All results below come from a machine-learned surrogate that estimates what the named method would give; none is a calculation or measurement. Some random noise has been added.

Property: relaxed separation work; system: an interface holding S impurities at 3.8e14 cm⁻² between Pd(001) and BaO-ended cubic perovskite-type BaTiO3(001) (remark: not checked against measurements); ML-predicted r2SCAN value: about 0.4 J/m2.
For the Co(0001)/rock salt-type TaN(110) interface with 5.5 atoms/nm² of Zr (remark: this method has passed no lab check, and failed one on pairs that react), the ML-predicted r2SCAN+rVV10 relaxed separation work is about 3.4 J/m2.
For a system consisting of a complex of Fe at an interstitial site and an empty As lattice site at nearest-neighbour separation in zinc-blende GaAs, the ML-predicted HSE06 binding energy (separated minus paired, all defects neutral) is 2.7 eV.
The dopant segregation energy (best interface site relative to the semiconductor interior, negative if the interface is preferred) obtained with ML-predicted r2SCAN for the Ge_Si substitutional defect at the buried interface of amorphous Sn0.6Zn0.4O1.6-covered Si(001) (remark: an idealized interface; a learned potential made the glass) is about 0.3 eV.
Property: work of separation after relaxation; system: Pd(111) in contact with PtCoO2(01-12) (delafossite structure) across an interface containing 2.9 N atoms per square nanometre (remark: not checked against measurements); ML-predicted r2SCAN value: 1.5 J/m².
Q: What is the ML-predicted r2SCAN interface segregation energy (lowest-energy interface site minus semiconductor bulk site) for the Zn-on-Ge substitution at the interface of Ge(001) with an overlayer of Lu5Si3 (relaxed from COD 7222809) (remark: an idealized interface)? A: -1.31 eV.
Entry for an interstitial N atom at the interface of Si(110) with an overlayer of PdSi (remark: an idealized interface): ML-predicted r2SCAN segregation energy per atom (most stable interface position minus a position inside the semiconductor) = about -1.09 eV.
Using ML-predicted HSE06, we find that the cumulative binding energy for the dopant-decorated vacancy Zn2C2V in silicon (remark: all defects neutral) is about 4.26 eV.
In ML-predicted HSE06, the pair dissociation energy (energy needed to split the neutral pair into isolated neutral defects) associated with a single W interstitial and Sb occupying one O site in adjacent positions in the Ga2O3 lattice is 2.1 eV.
In this work, the defect-pair binding energy (all species neutral, positive for attraction) for the nearest-neighbour configuration of the O interstitial and an interstitial S atom in Ge at the ML-predicted HSE06 level is 0.7 eV.
ML-predicted HSE06 puts the pairwise binding energy for the nearest-neighbour pair of La substituting for Mo and Ag occupying one Mo site in monolayer MoSe2 (remark: all defects neutral) at about 0.95 eV.
For a system consisting of Zn substituting for Si at the interface between HfNi2Si2 and Si(001) (remark: an idealized interface), the ML-predicted r2SCAN bulk-to-interface segregation energy is -1.74 eV.
The ML-predicted r2SCAN prediction for the segregation energy of the Sn-on-Si substitution at the interface that SiGe(001) forms with ScGe (remark: an idealized interface) is about 0.12 eV.
For a system consisting of an interstitial Ag atom and the P-on-Ge substitution side by side in germanium, the ML-predicted HSE06 neutral-pair binding energy (positive when the pair is more stable than its separate neutral parts) is about 0.4 eV.
With ML-predicted r2SCAN, the dopant segregation energy (positive if the dopant prefers the semiconductor interior to every interface site) for interstitial Cl placed at the Ta5Si3-on-Ge(001) interface (remark: an idealized interface) is -2.9 eV.
Using ML-predicted HSE06, we find that the pair binding energy (energy of the isolated neutral defects minus that of the neutral pair) for a defect pair in SiGe, ordered as zinc blende (the real alloy is random) with interstitial Pd next to vanadium at an interstitial site is 1.10 eV.
The ML-predicted r2SCAN functional places the segregation energy (minimum dopant energy over interface sites minus its energy within the semiconductor) for the Zr5Ge3 (Mn5Si3 type)/SiGe(110) interface with a substitutional In atom (remark: an idealized interface) at -0.7 eV.
Density functional theory with ML-predicted HSE06 puts the pair dissociation energy (energy needed to split the neutral pair into isolated neutral defects) for a single Sr atom replacing Ge with Ca on the Si sublattice as its nearest neighbour in SiGe, ordered as zinc blende (the real alloy is random) at 2.74 eV.
